ML-HSE06 predicts that a nickel-on-tin substitution in Al2Sn2O7 [C2/c, No. 15] (remark: further charges may be stable) has a trap level Et − Ev (-/0) of 1.24 eV.

ML-r²SCAN+rVV10 with HSE06 band edges predicts that a copper-on-cadmium substitution in CdSe [P6_3mc, No. 186] (remark: further charges may be stable) has a trap level Et − Ev (-/0) of 0.83 eV.

ML-DD-RSH-CAM gives Be on B's site in Sr2BN2F [Pnma] (remark: further charges may be stable) a trap level Et − Ev (-/0) of 1.87 eV.

ML-HSE06 gives a zinc vacancy defect in ordered K2ZnGe0.5Si0.5 [Amm2, No. 38] (remark: further charges may be stable) a trap level Et − Ev (-/0) of 0.63 eV.

ML-HSE06 predicts that an aluminum-on-tin substitution in TiSn3O8 [Immm, No. 71] (remark: further charges may be stable) has a trap level Et − Ev (-/0) of 0.55 eV.

ML-r²SCAN+rVV10 with HSE06 band edges predicts that a magnesium-on-phosphorus substitution in P2S6O21 [P-1, No. 2] (remark: further charges may be stable) has a trap level Et − Ev (-/0) of 2.32 eV.

ML-HSE06 gives a magnesium-on-indium substitution in CaIn2O4 [Fd-3m, No. 227] (remark: further charges may be stable) a trap level Et − Ev (-/0) of 0.75 eV.

ML-r²SCAN with HSE06 band edges predicts that a carbon-on-oxygen substitution in Tl2(IO3)3 [P-1, No. 2] (remark: further charges may be stable) has a trap level Et − Ev (-/0) of 2.33 eV.

ML-r²SCAN+rVV10 with HSE06 band edges gives a silver vacancy defect in FrDyZnAg2SnSe6 [I-42m, No. 121] (remark: further charges may be stable; 4f levels left out) a trap level Et − Ev (-/0) of 0.08 eV.

ML-r2SCAN gives Mg on Al's site in Al2O3 [R-3c] (remark: further charges may be stable) a trap level Et − Ev (-/0) of 1.26 eV.

ML-DD-RSH-CAM predicts that Cl on O's site in Cs3IO5 [Cmcm] (remark: further charges may be stable) has a trap level Et − Ev (-/0) of 4.30 eV.

ML-r²SCAN with HSE06 band edges gives a silicon-on-oxygen substitution in MoO2F2 [R32, No. 155] (remark: further charges may be stable) a trap level Et − Ev (-/0) of 4.01 eV.

ML-HSE06 predicts that a manganese-on-gallium substitution in Ga2O3 [R-3c, No. 167] (remark: further charges may be stable) has a trap level Et − Ev (-/0) of 3.26 eV.

ML-HSE06 gives interstitial copper in Sr6Pd5O15 [C2, No. 5] (remark: further charges may be stable) a trap level Et − Ev (-/0) of 2.14 eV.

ML-DD-RSH-CAM predicts that N on Te's site in CdZn4Te4Se [Imm2] (remark: further charges may be stable) has a trap level Et − Ev (-/0) of 0.05 eV.

ML-r²SCAN with HSE06 band edges gives a boron vacancy defect in CdB2O4 [Pmna, No. 53] (remark: further charges may be stable) a trap level Et − Ev (-/0) of 1.96 eV.